At the ML-r²SCAN, from the Fermi surface level, Mg2Ni3Ge in R-3m shows a mean plasma frequency of 3.86 eV. At the ML-r2SCAN meta-GGA level, the (10-1) surface of Rb6Ge2O7 in P21/c shows an ionization potential of 3.44 eV. At the ML-r²SCAN+U level, Na2CaCo8F22 in Ibam shows an E_form of -2.53 eV/atom. At the ML model of a learned potential level, amorphous gallium-arsenic-tellurium (13 at.% Ga, 49 at.% As and 38 at.% Te) shows a dens. of 5.13 g/cc. At the ML-r2SCAN meta-GGA level, the (332) surface of Y5BiB3Ir4 in I4/mcm shows a surface energy γ of 1.45 J/m^2. According to ML-r2SCAN meta-GGA, the (001) surface of Hf3Mn12Ni4Pt2 in P-1 has an electron work function of 4.07 eV. According to ML-HSE06 with spin–orbit coupling, an InAs/InGaP (In fraction 0.125) heterostructure on AlP0.8125Sb0.1875(001) (remark: this method failed a lab check) has a CBM of In0.125Ga0.875P relative to InAs of 0.78 eV. According to ML-HSE06 hybrid DFT, Ba3Ti2O5F4 in I4/mmm has a clamped-ion dielectric permittivity ε(∞) of 3.79. At the ML-r²SCAN+U level, BaNiCr2O8 in R-3 shows a K0 of 56 GPa. According to ML-r2SCAN meta-GGA, Sr2RuO4 (101) in I4/mmm has a surface energy γ of 1.23 J/m^2. At the ML-r²SCAN on a learned potential's paths level, vacancy-mediated vanadium self-diffusion in V3Si in Pm-3n (path: the easiest) shows a migration energy barrier of 0.53 eV. According to ML-r2SCAN meta-GGA, AgRhIn2 in I4/mmm has an E_form of -0.23 eV/atom.